Estimates, from a fitted model

Table. ML-estimated E_g [eV].
CaSi6N8 3.92
Cs2Ti0.07Sn0.93Br6 2.50
Sr0.6Ba0.4CINO 4.21
FeAsS2Cl 1.62
Ba4La6Si5Te23 1.29
ZnSe0.95Te0.05 2.54
SmTiIO3 2.35
La3MnS6 2.02
PrTl2P2S7 2.60
FeMn2Mo0.8Sb0.2O6 1.59
Pb2SnS5 1.32
RbNb0.95Ta0.05Se2O7 4.01
Tl2In2SeO3 1.94
Bi0.05Sb0.95O 1.99
Rb1.54Ti7.2Cu0.8O16 (space group I4/m, #87) 2.31
Tc2PdO6 0.50
GdCuNiSe3 0.81
SrCdSnS4 2.63
RbNiI3 1.48
MnZrAgS3 1.64
AgIn0.7Sc0.3O2 2.55
Ga3Se3.4S0.6 2.32
Ga0.89B0.11As 1.40
CsCuF3 3.39
Mn9Tl8Sn3As2Se28 1.26
Tl0.9Cs0.1Cl (space group Pm-3m, #221) 3.46
As0.3P0.7 0.18
Sr3ZnHg3Se7 1.56
In3AgO5 2.58
Ba0.9Y0.1TiO3 (space group P4mm, #99) 3.31
BaGdCu0.97Ag0.03Te3 1.34
AgAl0.08Ga0.92O2 2.61